# ML estimates for materials that may not exist (not first-principles results)

When a crystalline Ag3Nb electrode on amorphous ZrO2 is calculated with ML-r²SCAN (remark: a learned potential made the glass), the unrelaxed work of separation is 1.8 J/m2.

We ran ML-r²SCAN on a neutral vacant Ga site (Va_Ga) in monoclinic Ga3Ir2La2 (space group No. 12) (Ga-rich conditions) and found that its formation energy E_f is 1.8 eV.